# Machine-learning estimates for possibly hypothetical materials

[ML-r2SCAN meta-GGA] LuBi electrode on ZrO2 (remark: a learned potential made the glass): unrelaxed work of separation = 2.22 J/m²
[ML-r2SCAN+rVV10 with HSE06 band edges] Pm-3m CsPbCl3(100) deposited on P-4m2 HgCdTe2(001) [zincblende (100)]: valence offset (film less substrate) = -0.08 eV
[ML-r2SCAN with HSE06 band edges] VRh/Ga2AsSb(001) (remark: this method failed a lab check): electron barrier = 0.15 eV
[an ML model of the study of adsorption in HSE06+D4 (starting from r2SCAN's structures)] Ga27As25N2(-111) [P1]: adsorption energy of NH3 by HSE06+D4 = -1.21 eV